Rough figures, taken from calculations and perturbed at random.

With exchange and correlation described by approximate HSE06, the charge-state transition level (2+/+) under the CBM for F_O–V_Zr in zircon (ZrSiO4) (remark: the host may rearrange around F_O–v_Zr(+2); a lower state of F_O–v_Zr(+2) may be missing; the host may rearrange around F_O–v_Zr(+1)) is 5.40 eV.
Entry for P_Si–P_Si in Si2N2O (No. 36): approximate HSE06 charge-state transition level (0/2-) under the CBM = about 1.04 eV.
[approximate HSE06] The charge-state transition level (+/0) under the CBM for Cu_Ga–Sn_Ga in GaAs (remark: at or just beyond a band edge in HSE06) is about 1.85 eV.
The approximate HSE06 value of the charge-state transition level (0/-) under the CBM for C on O's site next to La on Hf's site in HfO2 (Pca21) is 2.87 eV.
With exchange and correlation described by approximate HSE06, the charge-state transition level (+/0) under the CBM for the V_N defect in beta-Si3N4 is 3.04 eV.
For Sb_Si–V_Si in Si, the charge-state transition level (+/0) under the CBM expected from approximate HSE06 is about 1.00 eV.
The charge-state transition level (+/0) under the CBM for Li_Zn–W_In in InGaZnO4 (No. 10, ordered alloy), according to approximate HSE06, is about -0.06 eV.
